formula, space group, case, method, remark, result
InAl3As4, P-43m, Sn on In's site, ML-HSE06, further charges may be stable, donor level (+/0) above Ev 2.1 eV
interface between W5Si3 and Ga2AsP(001), -, -, ML-r2SCAN, -, interface energy 1.5 J/m2
amorphous Ge0.8Ho0.2O1.9 on top of 4H-SiC, -, -, ML-r²SCAN with hybrid band edges, a learned potential made the glass; this method failed a lab check; 4f levels left out, electron injection barrier 0.0 eV
Li2Cr2O7, P-1, "(110) surface, from the bulk band edges", ML-HSE06, -, ionization potential 9.4 eV
a-SiO2/a-HfO2 heterostructure with a ternary oxide interlayer of 50 cation% La and 50 cation% Ra, -, -, ML-r2SCAN, a learned potential made the glass; this method failed a lab check; the HfO2 is largely crystalline, Vth shift -0.92 V
Yb3Sc2Sn2Pd12Rh3, P-6m2, (10-11) face, ML-r2SCAN, -, vacuum work function 4.0 eV
YAl2Ge2, P-3m1, (10-12) face, ML-r²SCAN+rVV10, -, vacuum work function 4.2 eV
Rh2Ge3Se3, R-3, Th replacing Se (Th(Se)), ML-r²SCAN with HSE06 band edges, further charges may be stable, acceptor level (0/-) above Ev 0.4 eV